Approximate values from a learned model for real and hypothetical materials (not first-principles results).

ML-HSE06 run on orthorhombic MgBa₂Sb₂ (space group Ibam, orthorhombic), antisite Mg on the Sb sublattice (remark: further charges may be stable) finished: trap level Et − Ev (0/-) = 1.08 eV
ML-r2SCAN with HSE06 band edges run on Sr9Cu2Mg4O14 (space group C2/m), Cu vacancy (remark: further charges may be stable) finished: trap level Et − Ev (0/-) = 1.13 eV